Estimated by a model fitted to DFT

* TaTe2 (20-1)/PtTe2 (0001) stack: ML-r2SCAN+rVV10 work of interfacial separation 0.35 J m⁻²
* V3B2 (100)/CoAl (100) stack: ML-r2SCAN+rVV10 work of interfacial separation 6.38 J m⁻²
* CuAl (001)/InP (100) stack: ML-r2SCAN+rVV10 (remark: this method failed a lab check: work of separation) work of interfacial separation 2.3 J m⁻²
* SrMg (100)/TaB2 (0001) stack: ML-r2SCAN+rVV10 work of interfacial separation 3.09 J m⁻²
* Fm-3m Cu(100) on P4/nmm LaOF(100): ML-r2SCAN+rVV10 (remark: this method failed a lab check: work of separation) work of interfacial separation 0.75 J m⁻²
* IrO2 (110)/MnPt (001) stack: ML-r2SCAN+rVV10 work of interfacial separation 3.84 J m⁻²
* Fe (111)/Tl2PtCl6 (111) stack: ML-r2SCAN+rVV10 (remark: this method failed a lab check: work of separation) work of interfacial separation 1.68 J m⁻²
* hexagonal Co (0001)/Ga4GeO8 (20-1) stack: ML-r2SCAN+rVV10 (remark: this method failed a lab check: work of separation) work of interfacial separation 0.65 J m⁻²
* LuPd (110)/monoclinic MoO2 (10-1) stack: ML-r2SCAN+rVV10 work of interfacial separation 2.8 J m⁻²
* C2/c Cu6Sn5(100) on Pm-3m LuPd(100): ML-r2SCAN+rVV10 work of interfacial separation 2.71 J m⁻²
* Fm-3m GeTe(111) on P-3m1 SnS2(0001): ML-r2SCAN+rVV10 work of interfacial separation 0.27 J m⁻²
* Fd-3m MgRh2O4(111) on P63mc AlN(10-10): ML-r2SCAN+rVV10 work of interfacial separation 2.55 J m⁻²
* Bi (01-15)/In (001) stack: ML-r2SCAN+rVV10 work of interfacial separation 0.69 J m⁻²
* Sc5Ge3 (10-10)/CaI2 (0001) stack: ML-r2SCAN+rVV10 (remark: this method failed a lab check: work of separation) work of interfacial separation 0.34 J m⁻²
* Pnma IrGe(001) on I4/mcm TiSb2(101): ML-r2SCAN+rVV10 work of interfacial separation 1.98 J m⁻²
* GaSb (100)/Ba2SnO4 (001) stack: ML-r2SCAN+rVV10 work of interfacial separation 1.02 J m⁻²